Estimated by a model fitted to DFT

[estimated DFT-HSE06] HfO2 (Pca21), C on Hf's site next to Na on Hf's site: binding energy for neutral pair from neutral constituents (isolated defects minus complex) = 1.8 eV